Estimates for ideal, clean interfaces

At the ML-estimated r2SCAN+rVV10 level, TaC(100) on Li3Sb(110) (remark: this method failed a lab check: work of separation) shows a W_sep of 1.13 J m-2.
According to ML-estimated r2SCAN+rVV10, ZrSi2(001) on Sb2Te3(0001) (remark: this method failed a lab check: work of separation) has a W_sep of 0.67 J m-2.
At the ML-estimated r2SCAN+rVV10 level, Cu3Al(100) on CdF2(111) (remark: this method failed a lab check: work of separation) shows a W_sep of 0.9 J m-2.
According to ML-estimated r2SCAN+rVV10, Ni2Si(100) on LuPd(100) has a W_sep of 4.2 J m-2.